{"compound": "In4Mn4NbO13", "space_group": "P-1", "method": "ML-HSE06 hybrid DFT", "maximum magnetic moment on an individual atom [μB]": 4.2}